Machine-learning estimates, not calculations

estimated HSE06 run on o-HfO2 [Pca21], nearest-neighbour pair of a single C atom replacing O and the Cr_i defect (remark: shallow levels aren't counted) finished: +6/+4 thermodynamic level (from VBM) = 2.34 eV
ML-predicted HSE06 run on wurtzite GaN, Al on Ga's site next to Nb on Ga's site (remark: shallow levels aren't counted) finished: ε(+1/0) above the valence band maximum = 2.69 eV
ML-HSE06 run on 2H-AlN, Mg substituting for Al beside La replacing an Al atom (remark: shallow levels aren't counted) finished: E(0/-1) − E_VBM = 1.21 eV
estimated HSE06 run on cubic diamond (C), N replacing a C atom beside Ga at a C site (remark: shallow levels aren't counted) finished: thermodynamic 0/-1 level above the valence band = 4.8 eV
surrogate HSE06 run on m-ZrO2, Mo on Zr's site next to interstitial F (remark: shallow levels aren't counted) finished: +1/0 ionization level above the VBM = 2.91 eV